# Estimates from a network trained on simulations for known or invented materials (not simulated directly)

Calculations on La6GeSb2S3 (C2/m) with ML-r2SCAN+rVV10 yield a shear modulus of 39.6 GPa.

With ML-r2SCAN, we obtain for orthorhombic Fe2Mn7Ti2B8 (Pbam, No. 55) a shear modulus of 175 GPa.